Machine-learning estimates, not calculations

When CuPd(110)/LaAlO3(10−10) is calculated with ML-predicted r²SCAN+rVV10 (remark: this method failed a lab check: a work of adhesion's change between two substrates), the reversible work per unit area to separate the interface into two free surfaces is 1.15 J/m².
When P63/mmc Zr2N2S(0001) with a P63mc ZnS(0001)B overlayer is calculated with ML-predicted r²SCAN+rVV10, the work per unit area to separate the interface into two free surfaces is 0.55 J/m².
We ran ML-predicted r²SCAN+rVV10 on Immm Rb2PtS2(011) with a Fm-3m DyH2(111) overlayer (remark: this method failed a lab check: work of separation) and found that its work per unit area to separate the interface into two free surfaces is 0.51 J/m².
When Cmcm NbB(010) with a P-6m2 TaN(10-11) overlayer is calculated with ML-predicted r²SCAN+rVV10, the work per unit area to separate the interface into two free surfaces is 4.01 J/m².
We ran ML-predicted r²SCAN+rVV10 on P63/mmc Mg(0001) with a Fm-3m Au(110) overlayer and found that its work per unit area to separate the interface into two free surfaces is 2.56 J/m².
We ran ML-predicted r²SCAN+rVV10 on Pm-3m Cu3Au(111) on Pnma IrGe(101) and found that its work per unit area to separate the interface into two free surfaces is 2.8 J/m².
We ran ML-predicted r²SCAN+rVV10 on Fm-3m Ir(110) on I4/mmm TiAl3(112) and found that its work per unit area to separate the interface into two free surfaces is 5.13 J/m².
When I-42m Ag2ZnSnS4(001) with a Pmmn RuB2(110) overlayer is calculated with ML-predicted r²SCAN+rVV10 (remark: this method failed a lab check: work of separation), the work per unit area to separate the interface into two free surfaces is 1.09 J/m².
When Pm-3m TiRu(100) with a P63/mmc Ti(0001) overlayer is calculated with ML-predicted r²SCAN+rVV10, the work per unit area to separate the interface into two free surfaces is 5.9 J/m².
When P63/mmc Ru(10-10) on P-4m2 HgCdTe2(100) [zincblende (110)] is calculated with ML-predicted r²SCAN+rVV10 (remark: this method failed a lab check: work of separation), the work per unit area to separate the interface into two free surfaces is 2.19 J/m².
When Ag(111)/NbSi2(11−21) is calculated with ML-predicted r²SCAN+rVV10 (remark: this method has passed no lab check, and failed one on pairs that react), the reversible work per unit area to separate the interface into two free surfaces is 2.21 J/m².
We ran ML-predicted r²SCAN+rVV10 on 6H SiC(0001)B with a Pm-3m Sc3InN(111) overlayer (remark: this method failed a lab check: work of separation) and found that its work per unit area to separate the interface into two free surfaces is 4.56 J/m².
When P-4m2 Si3Ge(110) [diamond structure (100)] with a Pnma SrNbO3(100) overlayer is calculated with ML-predicted r²SCAN+rVV10 (remark: this method failed a lab check: work of separation), the work per unit area to separate the interface into two free surfaces is 1.91 J/m².
When R-3c RhF3(01-12) with a C2/m TaSb2(20-1) overlayer is calculated with ML-predicted r²SCAN+rVV10 (remark: this method failed a lab check: work of separation), the work per unit area to separate the interface into two free surfaces is 1.55 J/m².
When P4/mmm TiAl(001) with a P-6m2 NbN(10-10) overlayer is calculated with ML-predicted r²SCAN+rVV10, the work per unit area to separate the interface into two free surfaces is 5.62 J/m².
We ran ML-predicted r²SCAN+rVV10 on Fm-3m Th(111) with an Im-3m Mo(110) overlayer and found that its work per unit area to separate the interface into two free surfaces is 3.6 J/m².
When Fm-3m NdSb(100) on Cmcm TaB(111) is calculated with ML-predicted r²SCAN+rVV10, the work per unit area to separate the interface into two free surfaces is 2.09 J/m².
We ran ML-predicted r²SCAN+rVV10 on I-42d CuInS2(110) with a Fd-3m ZrW2(110) overlayer (remark: this method failed a lab check: work of separation) and found that its work per unit area to separate the interface into two free surfaces is 3.28 J/m².
When P-3m1 Ti2O(01-11) on Cmcm Zr3AlN(001) is calculated with ML-predicted r²SCAN+rVV10, the work per unit area to separate the interface into two free surfaces is 2.82 J/m².
We ran ML-predicted r²SCAN+rVV10 on P63/mmc Cd(0001) on R-3m Bi3Se4(0001) and found that its work per unit area to separate the interface into two free surfaces is 0.4 J/m².
When P-1 HfZrO4(001) [baddeleyite (001)] with a P63/mmc Ti2GaC(0001) overlayer is calculated with ML-predicted r²SCAN+rVV10 (remark: this method failed a lab check: work of separation), the work per unit area to separate the interface into two free surfaces is 3.19 J/m².
We ran ML-predicted r²SCAN+rVV10 on C2/c ZnSiO3(100) with a P6/mmm LaZn5(0001) overlayer (remark: this method failed a lab check: work of separation) and found that its work per unit area to separate the interface into two free surfaces is 2.28 J/m².
We ran ML-predicted r²SCAN+rVV10 on Hf(0001)/C54-structured TiSi2(111) (remark: this method has passed no lab check, and failed one on pairs that react) and found that its reversible work per unit area to separate the interface into two free surfaces is 3.56 J/m².
We ran ML-predicted r²SCAN+rVV10 on Ga(010)/MgO(001) (remark: this method failed a lab check: a work of adhesion's change between two substrates) and found that its reversible work per unit area to separate the interface into two free surfaces is 0.42 J/m².